Surrogate-model predictions

{"formula": "cassiterite (tin(IV) oxide)", "case": "K–Nb complex (K_Sn–Nb_Sn)", "xc": "ML-predicted HSE06", "complex binding energy for K_Sn⁻² + Nb_Sn⁺¹ -> (K_Sn-Nb_Sn)⁻¹ (positive if bound) [eV]": 1.51}
{"formula": "hexagonal lanthanum(III) oxide", "case": "C–Sr complex (C_O–Sr_La)", "xc": "estimated HSE06", "complex binding energy for C_O⁻¹ + Sr_La⁻¹ -> (C_O-Sr_La)⁻² (positive if bound) [eV]": -0.19}
{"formula": "monoclinic zirconium oxide", "case": "Ag–Sr complex (Ag_Zr–Sr_Zr)", "xc": "estimated HSE06", "remark": "shallow levels aren't counted", "ε(-3/-2) − Ev [eV]": 1.66}
{"formula": "zinc-blende Si0.5Ge0.5", "sg": "F-43m, No. 216", "case": "vacancy–Mn complex (V_Si–Mn_i), atomically ordered alloy", "xc": "estimated HSE06", "remark": "shallow levels aren't counted", "ε(0/+1) − Ev [eV]": 0.14}
{"formula": "4H-carborundum", "case": "O–K complex (O_C–K_i)", "xc": "ML-estimated HSE06", "remark": "shallow levels aren't counted", "ε(-1/+1) − Ev [eV]": 3.13}
{"formula": "beta-trisilicon tetranitride", "case": "Ta–O complex (Ta_Si–O_i)", "xc": "ML-predicted HSE06", "complex binding energy for Ta_Si⁺¹ + O_i⁻² -> (Ta_Si-O_i)⁻¹ (positive if bound) [eV]": 2.44}
{"formula": "monoclinic InGaZnO4", "sg": "P2/m", "case": "B on the Zn site adjacent to As on the In site, ordered arrangement of the alloy atoms", "xc": "ML-estimated HSE06", "complex binding energy for As_In⁺² + B_Zn⁺¹ -> (As_In-B_Zn)⁺³ (positive if bound) [eV]": -0.24}
{"formula": "wurtzite GaN", "sg": "P63mc", "case": "P on N's site next to Re on Ga's site", "xc": "surrogate HSE06", "remark": "shallow levels aren't counted", "Ec − ε(+2/+3) [eV]": 2.58}
{"formula": "monoclinic hafnium dioxide", "case": "Ta–Li complex (Ta_Hf–Li_i)", "xc": "surrogate HSE06", "remark": "shallow levels aren't counted", "ε(+1/+2) − Ev [eV]": 4.24}
{"formula": "zinc-blende GaAs", "sg": "F-43m", "case": "Fe on Ga's site next to Mn on Ga's site", "xc": "estimated HSE06", "complex binding energy for neutral defects (positive if bound) [eV]": 0.16}
{"formula": "gallium(III) antimonide", "case": "Na–Re complex (Na_Ga–Re_Ga)", "xc": "estimated HSE06", "complex binding energy for neutral defects (positive if bound) [eV]": 1.17}
{"formula": "2H-tungsten(IV) selenide", "case": "Ca–Cl complex (Ca_W–Cl_Se)", "xc": "surrogate HSE06", "complex binding energy for Ca_W⁻¹ + Cl_Se⁺¹ -> (Ca_W-Cl_Se)⁰ (positive if bound) [eV]": 1.44}
{"formula": "zinc telluride", "case": "C–vacancy complex (C_Te–V_Te)", "xc": "ML-estimated HSE06", "remark": "shallow levels aren't counted", "ε(-2/0) − Ev [eV]": 1.54}
{"formula": "hafnon (hafnium(IV) silicate)", "case": "Cu–Mg complex (Cu_Si–Mg_Si)", "xc": "ML-predicted HSE06", "remark": "shallow levels aren't counted", "ε(+1/+2) − Ev [eV]": 0.17}
{"formula": "theta-aluminium oxide", "case": "O–vacancy complex (O_Al–V_Al)", "xc": "ML-HSE06", "remark": "shallow levels aren't counted", "ε(-1/0) − Ev [eV]": 1.42}
{"formula": "zirconium(IV) silicate", "sg": "I41/amd, No. 141", "case": "interstitial Al diffusion, zircon-type, q = +1", "xc": "ML-predicted HSE06", "migration barrier [eV]": 1.22}
{"formula": "bixbyite In2O3", "sg": "Ia-3", "case": "Ca on In's site next to interstitial O", "xc": "ML-predicted HSE06", "complex binding energy for Ca_In⁻¹ + O_i⁺¹ -> (Ca_In-O_i)⁰ (positive if bound) [eV]": 1.09}
{"formula": "wurtzite AlN", "sg": "P63mc", "case": "Li on Al's site next to interstitial N", "xc": "ML-estimated HSE06", "remark": "shallow levels aren't counted", "ε(0/+1) − Ev [eV]": 1.43}
{"formula": "dicopper oxide", "sg": "Pn-3m, No. 224", "case": "interstitial Fe diffusion, cuprite, q = 0", "xc": "ML-estimated HSE06", "migration barrier [eV]": 0.6}
{"formula": "elemental silicon", "case": "vacancy–Na complex (V_Si–Na_i)", "xc": "ML-estimated HSE06", "remark": "shallow levels aren't counted", "ε(-1/0) − Ev [eV]": 0.69}
{"formula": "Si2N2O", "sg": "Cmc21", "case": "Na on Si's site next to interstitial Li", "xc": "ML-predicted HSE06", "complex binding energy for Na_Si⁻² + Li_i⁺¹ -> (Na_Si-Li_i)⁻¹ (positive if bound) [eV]": 2.52}
{"formula": "rutile (titanium(IV) oxide)", "case": "La–H complex (La_Ti–H_i)", "xc": "estimated HSE06", "complex binding energy for Fermi level in the middle of the gap (positive if bound) [eV]": 0.06}
{"formula": "rhombohedral perovskite lanthanum aluminum oxide", "case": "Zn–F complex (Zn_Al–F_i)", "xc": "ML-HSE06", "remark": "shallow levels aren't counted", "ε(+1/+2) − Ev [eV]": 0.2}
{"formula": "tin(II) oxide", "sg": "P4/nmm, No. 129", "case": "interstitial Sb diffusion, tetragonal, q = +1", "xc": "ML-estimated r²SCAN", "migration barrier [eV]": 0.79}
{"formula": "beta-gallia", "sg": "C2/m, No. 12", "case": "F–Cu complex (F_O–Cu_i)", "xc": "surrogate HSE06", "complex binding energy for Fermi level at the host's own trapped hole's level (positive if bound) [eV]": -0.77}
{"formula": "diamond (carbon)", "case": "Fe–Mg complex (Fe_C–Mg_C)", "xc": "ML-HSE06", "complex binding energy for Fe_C⁰ + Mg_C⁻² -> (Fe_C-Mg_C)⁻² (positive if bound) [eV]": 1.98}
{"formula": "cubic Y2O3", "sg": "Ia-3", "case": "C on Y's site next to interstitial Na", "xc": "ML-predicted HSE06", "complex binding energy for neutral defects (positive if bound) [eV]": 3}
{"formula": "zinc-blende InP", "sg": "F-43m", "case": "C on P's site next to In on P's site", "xc": "ML-predicted HSE06", "complex binding energy for C_P⁻¹ + In_P⁺¹ -> (C_P-In_P)⁰ (positive if bound) [eV]": 0.72}
{"formula": "α-quartz SiO2", "sg": "P3221", "case": "As on O's site next to Hf on Si's site", "xc": "surrogate HSE06", "complex binding energy for As_O⁰ + Hf_Si⁰ -> (As_O-Hf_Si)⁰ (positive if bound) [eV]": 0.4}
{"formula": "ceria (CeO2)", "sg": "Fm-3m", "case": "Ag on Ce's site next to Mg on Ce's site", "xc": "ML-predicted HSE06", "remark": "shallow levels aren't counted", "ε(-1/0) − Ev [eV]": 0.83}
{"formula": "strontium titanium oxide", "sg": "I4/mcm, No. 140", "case": "interstitial W diffusion, tetragonal, q = +4", "xc": "estimated r²SCAN", "migration barrier [eV]": 2.95}
{"formula": "2H-WS2", "sg": "P63/mmc", "case": "F on S's site next to Ta on W's site", "xc": "estimated HSE06", "complex binding energy for neutral defects (positive if bound) [eV]": 1.65}